# Machine-learning estimates for real and hypothetical materials (not simulated directly)

With ML-HSE06 + SOC, we obtain for In0.1875Al0.625Ga0.1875As/GaAs on GaAs(001) (remark: this method failed a lab check) a valence band discontinuity ΔE_v (positive if higher in In0.1875Al0.625Ga0.1875As) of -0.28 eV.
Calculations on the junction between Zn0.4375Cd0.5625Se and In0.4375Al0.5625As, (001) orientation, at the in-plane lattice constant of InP with ML-HSE06 + SOC (remark: this method failed a lab check) yield a valence band discontinuity ΔE_v (positive if higher in Zn0.4375Cd0.5625Se) of -0.58 eV.
With ML-HSE06 + SOC, we obtain for the junction between InAs0.8125Sb0.1875 and Hg0.375Zn0.125Cd0.5Se0.5625Te0.4375, (001) orientation, at the in-plane lattice constant of GaSb (remark: this method failed a lab check) a valence band discontinuity ΔE_v (positive if higher in InAs0.8125Sb0.1875) of 0.27 eV.
Calculations on the junction between AlSb and In0.3125Al0.6875As0.5625Sb0.4375, (110) orientation, at the in-plane lattice constant of InAs with ML-HSE06 + SOC (remark: this method failed a lab check) yield a valence band discontinuity ΔE_v (positive if higher in AlSb) of 0.18 eV.
With ML-HSE06 + SOC, we obtain for In0.5625Ga0.4375As/Al0.75Ga0.25Sb on InP(001) (remark: this method failed a lab check) a valence band discontinuity ΔE_v (positive if higher in In0.5625Ga0.4375As) of -0.54 eV.
Calculations on the junction between In0.875Ga0.125As and In0.25Ga0.75P0.375Sb0.625, (110) orientation, at the in-plane lattice constant of InAs0.4375P0.5625 with ML-HSE06 + SOC (remark: this method failed a lab check) yield a valence band discontinuity ΔE_v (positive if higher in In0.875Ga0.125As) of -0.34 eV.
With ML-HSE06 + SOC, we obtain for the junction between Zn0.6875Cd0.3125Se and Zn0.5625Cd0.1875Mg0.25Se, (001) orientation, at the in-plane lattice constant of Zn0.875Cd0.125Se (remark: this method failed a lab check) a valence band discontinuity ΔE_v (positive if higher in Zn0.6875Cd0.3125Se) of 0.22 eV.
With ML-HSE06 + SOC, we obtain for the junction between In0.5Ga0.5As0.875Sb0.125 and Al0.8125Ga0.1875Sb, (001) orientation, at the in-plane lattice constant of InAs (remark: this method failed a lab check) a valence band discontinuity ΔE_v (positive if higher in In0.5Ga0.5As0.875Sb0.125) of -0.04 eV.